ML-r2SCAN with HSE06's shift gives Al–Sn–As–Se glass (22 at.% Al, 22 at.% Sn, 34 at.% As and 22 at.% Se) (remark: a learned potential made the glass; this method failed a lab check) a predicted Tauc gap of 1.00 eV.
ML-r2SCAN with HSE06's shift predicts that amorphous Hf94Sr6 oxynitride with 17% N (remark: a learned potential made the glass; this method failed a lab check) has a predicted Tauc gap of 4.05 eV.
ML-r2SCAN with HSE06's shift gives Ti–Te–S glass (6 at.% Ti, 72 at.% Te and 22 at.% S) (remark: a learned potential made the glass; this method failed a lab check) a predicted Tauc gap of 0.59 eV.
ML-r2SCAN with HSE06's shift predicts that silicon potassium oxide glass (K/(Si+K) = 0.16) (remark: a learned potential made the glass; this method failed a lab check) has a predicted Tauc gap of 6.91 eV.